Estimates for ideal, clean interfaces

orthorhombic distrontium silicide (100) covered by zircon-type tantalum borate (110) was studied in surrogate r²SCAN+rVV10, where its interface separation energy equals 0.95 J/m².

fcc palladium(111) covered by C40 niobium digermanide (10-10) was studied in surrogate r²SCAN+rVV10, where its interface separation energy equals 3.78 J/m².

hexagonal PtSb(10-10) covered by fcc rhodium(100) was studied in surrogate r²SCAN+rVV10, where its interface separation energy equals 2.98 J/m².

cubic HfRu(100) covered by monoclinic Nb2Se(001) was studied in surrogate r²SCAN+rVV10, where its interface separation energy equals 2.9 J/m².

Within surrogate r²SCAN+rVV10, cubic iridium(111) covered by α-V3S(101) is found to have an interface separation energy of 4.78 J/m².

orthorhombic YCuS2(100) covered by AuCu3-type TmIn3(100) was studied in surrogate r²SCAN+rVV10 (remark: this method failed a lab check: work of separation), where its interface separation energy equals 1.04 J/m².

Fm-3m CdO(100) on Fm-3m MgO(100) was studied in surrogate r²SCAN+rVV10, where its interface separation energy equals 0.79 J/m².

β′-NbRu(101) covered by hcp osmium(10-10) was studied in surrogate r²SCAN+rVV10, where its interface separation energy equals 5.87 J/m².

Within surrogate r²SCAN+rVV10, P4/mbm Mo3B2(110) on Fm-3m ThP(100) is found to have an interface separation energy of 2.83 J/m².

Within surrogate r²SCAN+rVV10, the potassium(110)/barium sulfate (100) interface (remark: this method failed a lab check: a work of adhesion's change between two substrates) is found to have a work of interfacial separation per unit area of 0.79 J/m².

D03 triiron silicide (100) covered by rock-salt PaAs(100) was studied in surrogate r²SCAN+rVV10, where its interface separation energy equals 3.89 J/m².

Within surrogate r²SCAN+rVV10, orthorhombic SrNbO3(100) covered by cubic SrPd2(110) is found to have an interface separation energy of 1.99 J/m².

Within surrogate r²SCAN+rVV10, tetragonal tellurium dioxide (100) covered by hexagonal molybdenum monocarbide (10-10) (remark: this method failed a lab check: work of separation) is found to have an interface separation energy of 0.35 J/m².

Fm-3m TaN(100) on Pnma SrTa2O6(100) was studied in surrogate r²SCAN+rVV10 (remark: this method failed a lab check: work of separation), where its interface separation energy equals 1.43 J/m².

Fm-3m Au(110) on Fdd2 Ba3P4(010) was studied in surrogate r²SCAN+rVV10 (remark: this method failed a lab check: work of separation), where its interface separation energy equals 1.5 J/m².

fcc rhodium(110) covered by cubic Co2MnSi(111) was studied in surrogate r²SCAN+rVV10, where its interface separation energy equals 4.86 J/m².

Within surrogate r²SCAN+rVV10, the Al3Sc(111)/beryllium oxide (10−10) interface (remark: this method failed a lab check: a work of adhesion's change between two substrates) is found to have a work of interfacial separation per unit area of 0.63 J/m².

Within surrogate r²SCAN+rVV10, I4/mmm TiH2(112) on P4/nmm PbClF(001) (remark: this method failed a lab check: work of separation) is found to have an interface separation energy of 0.61 J/m².

tetragonal titanium aluminide (110) covered by tetragonal ditantalum boride (001) was studied in surrogate r²SCAN+rVV10, where its interface separation energy equals 4.46 J/m².

Within surrogate r²SCAN+rVV10, rhombohedral cadmium chloride (0001) covered by MoSi2-type TaNi2(110) (remark: this method failed a lab check: work of separation) is found to have an interface separation energy of 0.37 J/m².

tetragonal tin dioxide (100) covered by hexagonal tantalum diboride (10-12) was studied in surrogate r²SCAN+rVV10 (remark: this method failed a lab check: work of separation), where its interface separation energy equals 3.05 J/m².

Within surrogate r²SCAN+rVV10, the nickel(001)/iridium monosilicide (011) interface (remark: this method has passed no lab check, and failed one on pairs that react) is found to have a work of interfacial separation per unit area of 3.76 J/m².

Within surrogate r²SCAN+rVV10, cubic ceria(111) covered by cubic carbon(110) is found to have an interface separation energy of 1.46 J/m².

hexagonal LaZn5(0001) covered by MAX-phase Ti2AlN(0001) was studied in surrogate r²SCAN+rVV10, where its interface separation energy equals 3.88 J/m².

fcc cobalt(110) covered by bcc niobium(110) was studied in surrogate r²SCAN+rVV10, where its interface separation energy equals 4.53 J/m².

cubic HfRu(111) covered by bcc molybdenum(100) was studied in surrogate r²SCAN+rVV10, where its interface separation energy equals 4.88 J/m².

Within surrogate r²SCAN+rVV10, kesterite CZTS(001) covered by cubic yttrium dodecaboride (110) (remark: this method failed a lab check: work of separation) is found to have an interface separation energy of 1.99 J/m².

Within surrogate r²SCAN+rVV10, orthorhombic La2TiO5(001) covered by cubic lutetium monosulfide (100) (remark: this method failed a lab check: work of separation) is found to have an interface separation energy of 2 J/m².

A15 Nb3Au(100) covered by L12 VIr3(110) was studied in surrogate r²SCAN+rVV10, where its interface separation energy equals 5.86 J/m².

Within surrogate r²SCAN+rVV10, Pnma SrSnO3(010) on I4/mmm SrO2(001) is found to have an interface separation energy of 0.71 J/m².

Within surrogate r²SCAN+rVV10, body-centered tetragonal indium(110) covered by monoclinic Nb2Se(001) is found to have an interface separation energy of 0.85 J/m².

hexagonal magnesium(0001) covered by hexagonal niobium nitride (10-11) was studied in surrogate r²SCAN+rVV10, where its interface separation energy equals 2.33 J/m².